Estimates, from a fitted model

Each compound, then its ML-estimated static dielectric constant ε(0)
Be0.1Mg0.9O | 10
Sb6GeSe10 | 100
Ca3NiNb2O9 | 24
CuHO4V | 10
ErTaSnO6 [Pnma] | 20
Pr$_3$Ge$_6$N$_{11}$ | 16
CoTi$_2$CaO$_6$ | 38
AlYbSe$_3$ | 12